Estimated by a model fitted to DFT

Ti$_2$GaN(0001)/ZrSi(010) stack
functional: surrogate r2SCAN+rVV10
work of separation: 4.6 J/m²

P6/mmm YCu5(10-10) on Fm-3m LiI(100)
functional: surrogate r2SCAN+rVV10
remark: this method failed a lab check: work of separation
work of separation: 0.6 J/m²

P63/mmc ScTe(10-13) on Fm-3m ThO2(111)
functional: surrogate r2SCAN+rVV10
remark: this method failed a lab check: work of separation
work of separation: 1.1 J/m²

PdSi(011)/CaZn$_2$As$_2$(0001) stack
functional: surrogate r2SCAN+rVV10
remark: this method failed a lab check: work of separation
work of separation: 1.3 J/m²

DyH$_2$(111)/CaMg$_2$N$_2$(0001) stack
functional: surrogate r2SCAN+rVV10
remark: this method failed a lab check: work of separation
work of separation: 1.3 J/m²

Ag(001) on YF3(111) (β-YF3 structure)
functional: surrogate r2SCAN+rVV10
remark: this method failed a lab check: a work of adhesion's change between two substrates
work of separation: 0.5 J/m²

Nb$_2$O$_5$(100)/AgInSe$_2$(101) stack
functional: surrogate r2SCAN+rVV10
work of separation: 0.4 J/m²

Sm(0001)/PbO(100) stack
functional: surrogate r2SCAN+rVV10
remark: this method failed a lab check: work of separation
work of separation: 0.9 J/m²

RuAl(111)/YScO$_3$(110) stack
functional: surrogate r2SCAN+rVV10
remark: this method failed a lab check: work of separation
work of separation: 1.8 J/m²

Fm-3m YSe(100) on P-3m1 PtTe2(0001)
functional: surrogate r2SCAN+rVV10
work of separation: 1 J/m²

Fm-3m Cu(111) on Pm-3m NbRh3(100)
functional: surrogate r2SCAN+rVV10
work of separation: 4 J/m²

Fd-3m LaRu2(100) on P21/c ZnAs2(100)
functional: surrogate r2SCAN+rVV10
remark: this method failed a lab check: work of separation
work of separation: 2.7 J/m²

Hf$_2$Si(101)/RbTbSe$_2$(10$\bar{1}$1) stack
functional: surrogate r2SCAN+rVV10
remark: this method failed a lab check: work of separation
work of separation: 1 J/m²

cubic ZrO$_2$(111)/CuSbS$_2$(001) stack
functional: surrogate r2SCAN+rVV10
work of separation: 0.7 J/m²

Na(110) bonded to ZrSiO$_4$(100) (zircon structure)
functional: surrogate r2SCAN+rVV10
remark: this method failed a lab check: a work of adhesion's change between two substrates
work of separation: 0.7 J/m²

Dy(10$\bar{1}$0)/TiRe(100) stack
functional: surrogate r2SCAN+rVV10
work of separation: 3.8 J/m²

Fd-3m LaNi2(110) on Pm-3n V3Sn(100)
functional: surrogate r2SCAN+rVV10
work of separation: 3.3 J/m²

Pm-3m BaZrO3(100) on P21/m ZrSe3(001)
functional: surrogate r2SCAN+rVV10
work of separation: 0.4 J/m²

cubic CuI(110)/Bi$_4$Ge$_3$O$_{12}$(110) stack
functional: surrogate r2SCAN+rVV10
work of separation: 0.4 J/m²

ScAl$_3$(100)/KNbO$_3$(010) stack
functional: surrogate r2SCAN+rVV10
remark: this method failed a lab check: work of separation
work of separation: 1.4 J/m²

Ca(111) bonded to HfO$_2$(111) (baddeleyite structure)
functional: surrogate r2SCAN+rVV10
remark: this method failed a lab check: a work of adhesion's change between two substrates
work of separation: 1.3 J/m²

Mo$_3$Ge(110)/SiGe(110) stack
functional: surrogate r2SCAN+rVV10
remark: this method failed a lab check: work of separation
work of separation: 4 J/m²

Ta$_2$GaC(0001)/TmAu(110) stack
functional: surrogate r2SCAN+rVV10
work of separation: 3.5 J/m²

ZrCoBi(110)/ZnRh$_2$O$_4$(110) stack
functional: surrogate r2SCAN+rVV10
work of separation: 3.5 J/m²

hexagonal Co(10$\bar{1}$0)/ThNi$_2$(10$\bar{1}$1) stack
functional: surrogate r2SCAN+rVV10
work of separation: 3.5 J/m²

NbP(001)/bcc W(100) stack
functional: surrogate r2SCAN+rVV10
work of separation: 4.6 J/m²

Ta$_5$B$_6$(010)/KInTe$_2$(110) stack
functional: surrogate r2SCAN+rVV10
remark: this method failed a lab check: work of separation
work of separation: 1.5 J/m²

Mg(0001) on BaO-ended BaTiO3(001) (cubic perovskite structure)
functional: surrogate r2SCAN+rVV10
remark: this method failed a lab check: a work of adhesion's change between two substrates
work of separation: 0.4 J/m²

NbP(101)/TiAlN$_2$(001) [rock salt (100)] stack
functional: surrogate r2SCAN+rVV10
work of separation: 2.3 J/m²

P63/mmc Mg(10-11) on P6/mmm TiB2(0001)
functional: surrogate r2SCAN+rVV10
work of separation: 3.3 J/m²

Fm-3m NiSi2(111) on C2/m TaTe2(20-1)
functional: surrogate r2SCAN+rVV10
work of separation: 0.7 J/m²

TaN(10$\bar{1}$0) (P$\bar{6}$2m)/FeP$_2$(010) stack
functional: surrogate r2SCAN+rVV10
remark: this method failed a lab check: work of separation
work of separation: 2.8 J/m²